Machine-learning estimates, not calculations

ML-HSE run on 4H-SiC, Ge–F complex (GeC–FC) finished: binding energy (positive if they attract) (between neutral defects) = 1.12 eV
ML-estimated HSE run on diamond cubic Si, F–Cu complex (Fᵢ–Cuᵢ) finished: binding energy (positive if they attract) (between neutral defects) = 1.43 eV